Zr-Mo-N glass (29 at.% Mo and 24 at.% N, balance Zr) | ML-r²SCAN (remark: a learned potential made the glass; the modulus is about 15% above a fully relaxed glass's) | elastic modulus: 148 GPa
amorphous Ge72Si28 oxynitride with 47% N | ML-r²SCAN+rVV10 (remark: a learned potential made the glass) | elastic modulus: 109 GPa
silicon calcium boron oxide glass (Si0.64Ca0.18B0.18O1.73) | ML-r²SCAN+rVV10 (remark: a learned potential made the glass) | elastic modulus: 58 GPa
Te-As-S-Se glass (26 at.% As, 15 at.% S and 7 at.% Se, balance Te) | ML-r²SCAN+rVV10 (remark: a learned potential made the glass) | elastic modulus: 18 GPa
Sb-P-Se-S glass (29 at.% P, 28 at.% Se and 11 at.% S, balance Sb) | ML-r²SCAN+rVV10 (remark: a learned potential made the glass) | elastic modulus: 23 GPa
N-Si-Mo glass (32 at.% Si and 19 at.% Mo, balance N, 2.262 g/cc) | ML-r²SCAN+rVV10 (remark: a learned potential made the glass) | elastic modulus: 180 GPa
aluminum phosphorus oxide glass (Al0.62P0.38O1.88) | ML-r²SCAN+rVV10 (remark: a learned potential made the glass) | elastic modulus: 90 GPa
Se-Ge-As glass (17 at.% Ge and 11 at.% As, balance Se) | ML-r²SCAN+rVV10 (remark: a learned potential made the glass) | elastic modulus: 13 GPa
Te-S-In glass (34 at.% S and 15 at.% In, balance Te) | ML-r²SCAN+rVV10 (remark: a learned potential made the glass) | elastic modulus: 24 GPa
lanthanum zirconium germanium niobium oxide glass (La0.57Zr0.15Ge0.14Nb0.14O1.785) | ML-r²SCAN+rVV10 (remark: a learned potential made the glass) | elastic modulus: 86 GPa
SiB0.286C0.429N0.327 glass (2.537 g/cc) | ML-r²SCAN+rVV10 (remark: a learned potential made the glass) | elastic modulus: 191 GPa
non-crystalline W-Fe-B (32 at.% Fe and 21 at.% B, balance W) | ML-r²SCAN (remark: a learned potential made the glass; the modulus is about 15% above a fully relaxed glass's) | elastic modulus: 221 GPa